Estimates from a network trained on simulations (not calculations).

With ML-r2SCAN with hybrid band edges, we obtain for GaN covered by amorphous La0.9Sc0.1O1.5 (remark: a learned potential made the glass; this method failed a lab check) an electron barrier of 1.72 eV.

With ML-r2SCAN with hybrid band edges, we obtain for amorphous Ga1O1.09N0.27 on Si (remark: a learned potential made the glass; this method failed a lab check) an electron barrier of -0.65 eV.

With ML-r2SCAN with hybrid band edges, we obtain for Ge covered by amorphous Sr0.8In0.2O1.1 (remark: a learned potential made the glass; this method failed a lab check) an electron barrier of 1.27 eV.

Calculations on Si covered by amorphous Si0.7Sn0.3O1.7 with ML-r2SCAN with hybrid band edges (remark: a learned potential made the glass; this method failed a lab check) yield an electron barrier of 1.08 eV.

Calculations on Ge covered by amorphous Pr0.7Sm0.3O1.5 with ML-r2SCAN with hybrid band edges (remark: a learned potential made the glass; this method failed a lab check; 4f levels left out) yield an electron barrier of 2.49 eV.

Calculations on Si covered by amorphous Si0.8B0.2O1.9 with ML-r2SCAN with hybrid band edges (remark: a learned potential made the glass; this method failed a lab check) yield an electron barrier of 3.32 eV.

Calculations on amorphous Ge0.8Si0.2O2 on InGaAs2 with ML-r2SCAN with hybrid band edges (remark: a learned potential made the glass; this method failed a lab check) yield an electron barrier of 2.18 eV.

Calculations on GaN covered by amorphous Sr0.7Zr0.3O1.3 with ML-r2SCAN with hybrid band edges (remark: a learned potential made the glass; this method failed a lab check) yield an electron barrier of 1.55 eV.